Task: estimate the ML-r2SCAN result for Tc2CoRu in Cmcm.
Answer: unscreened plasma frequency 4.58 eV

Task: estimate the ML-r2SCAN+rVV10 result for amorphous Hf61Mn39 oxynitride with 90% N (remark: a learned potential made the glass).
Answer: E_form -1.45 eV per atom

Task: estimate the ML-r2SCAN result for the amorphous SiO2/HfO2 interface modified by an oxide layer of 50 at.% Ba and 50 at.% V on a cation basis (remark: a learned potential made the glass; this method failed a lab check; the HfO2 is largely crystalline).
Answer: ΔV_T -0.775 V

Task: estimate the ML-r2SCAN result for AlZnIn2Ga4Co3O in Cmmm.
Answer: predicted bandgap energy 0.00 eV

Q: What does ML-r2SCAN give for Ba10Sr2Y18Hf3Te6 in Cm?
A: The E_f is -0.48 eV per atom.

Task: estimate the ML-r2SCAN result for Zr3TaW2TcNiC4 in P4mm.
Answer: ρ(300 K) 27.6 μΩ cm

Task: estimate the ML-r2SCAN result for LiZnRhCl6 in P42nm.
Answer: hole effective mass m_h* 4.3 m₀

Task: estimate the ML-r2SCAN result for Ca2NbCdHgPdO8 in P-1.
Answer: electron band mass 1.95 m₀